Estimates from a network trained on simulations for possibly hypothetical materials (not first-principles results).

| Formula | Symmetry | Case | Method | Remark | Result |
|---|---|---|---|---|---|
| melt-quenched amorphous Si$_{0.93}$Hf$_{0.07}$O$_{1.02}$N$_{0.65}$ | - | - | ML-r2SCAN+rVV10 | a learned potential made the glass | volumetric mass density 3.11 g cm⁻³ |
| Sr6ZrO8 | Fm-3m | interstitial Zr | ML-r2SCAN with HSE06 band edges | further charges may be stable | (0/-) defect level above the top of the valence band 5.03 eV |